Rough figures, taken from calculations and perturbed at random

Q: What does approximate hybrid DFT (HSE06) give for Si on Hf's site next to interstitial O in monoclinic HfO2 (P21/c)?
A: The (−2/0) transition level above the valence band is 2.85 eV.